{"compound": "NiAl/InGaP2(001) interface", "method": "ML-r2SCAN", "specific interfacial energy [J m-2]": 1.06}